Machine-learning estimates, not calculations

Cu (100) [Fm3̄m]/Ir₂Si (010) [Pnma]; estimated r²SCAN+rVV10; interface separation energy: 4.2 J/m²
NbAs₂ (201̄) [C2/m]/Sr₂ZnN₂ (110) [I4/mmm]; estimated r²SCAN+rVV10 (remark: this method failed a lab check: work of separation); interface separation energy: 1.4 J/m²
Fm-3m Pd(100) on Pm-3m ZrRh3(111); estimated r²SCAN+rVV10; interface separation energy: 4.2 J/m²
Pt (110) [Fm3̄m]/ZrAl₃ (101) [I4/mmm]; estimated r²SCAN+rVV10; interface separation energy: 5.7 J/m²
Fm-3m TaN(100) on P6/mmm TaB2(0001); estimated r²SCAN+rVV10; interface separation energy: 3.9 J/m²
Rh (100) [Fm3̄m]/RbNdS₂ (101̄1) [R3̄m]; estimated r²SCAN+rVV10 (remark: this method failed a lab check: work of separation); interface separation energy: 1.3 J/m²
Cu₃VSe₄ (100) [P4̄3m]/LaOF (001) [P4/nmm]; estimated r²SCAN+rVV10; interface separation energy: 0.6 J/m²
YGe (001) [Cmcm]/TaN (101̄1) [P6̄2m]; estimated r²SCAN+rVV10; interface separation energy: 2.2 J/m²
NbN (101̄2) [P6̄m2]/PdGe (011) [Pnma]; estimated r²SCAN+rVV10; interface separation energy: 3.5 J/m²
P-1 Te3SeO8(001) on Cmcm TlI(010); estimated r²SCAN+rVV10; interface separation energy: 0.2 J/m²
YAg (110) [Pm3̄m]/MgTi₂O₅ (001) [Cmcm]; estimated r²SCAN+rVV10 (remark: this method failed a lab check: work of separation); interface separation energy: 2.3 J/m²
SrCN₂ (011̄2) [R3̄m]/CuGaSe₂ (110) [I4̄2d]; estimated r²SCAN+rVV10; interface separation energy: 0.9 J/m²